Rough figures, taken from calculations and perturbed at random

approximate HSE06 gives one H atom in an interstitial position with an extra H atom between lattice sites as its nearest neighbour in zinc-blende SiC a reaction energy gain for H_i(+1) + H_i(+1) → H_i–H_i(+2) of -0.19 eV. approximate HSE06 gives the O_i defect in the first coordination shell of one O atom in an interstitial position in polar orthorhombic HfO2 a binding energy (positive if they attract) (between neutral defects) of 0.31 eV. approximate r2SCAN predicts that S atom at an interstitial site [0] in silicon has a migration enthalpy (in all three dimensions) of 1.65 eV. approximate HSE06 predicts that Ti on the Mo site paired with the S vacancy in 2H-MoS2 (P63/mmc) has a transition level above valence band (-1/-2) of 0.92 eV. approximate r2SCAN gives W atom at an interstitial site carrying total charge +4 in TiO2 (anatase) a hopping barrier for long-range diffusion (in all three dimensions) of 1.9 eV. approximate HSE06 predicts that a Cd_Ga substitution next to F in place of one N atom in wurtzite GaN has a binding energy, neutral complex from neutral partners of 3.68 eV. approximate HSE06 predicts that a complex of N occupying one O site and the V_Zn defect at nearest-neighbour separation in InGaZnO4 (P2/m) (an ordered alloy) (remark: the host may rearrange around N_O–v_Zn(+5); N_O–v_Zn(+5) may not be converged; N_O–v_Zn can rearrange into a lower defect; N_O(+4) may not be converged; the host may rearrange around v_Zn(+1); a lower state of v_Zn(+1) may be missing) has a binding energy of the pair in charge state +5 of 3.87 eV. approximate HSE06 predicts that a single Zr atom replacing Si and interstitial O side by side in alpha-quartz SiO2 (P3221) has a -1/-2 ionization level above the VBM of 4.64 eV.